Learned estimates of DFT results (not simulated directly)

1. aluminum sulfide (space group P6_1), vacancy on the Al sublattice: ML-HSE06 hybrid DFT (remark: further charges may be stable) trap level E_t − E_v (0/-) 1.09 eV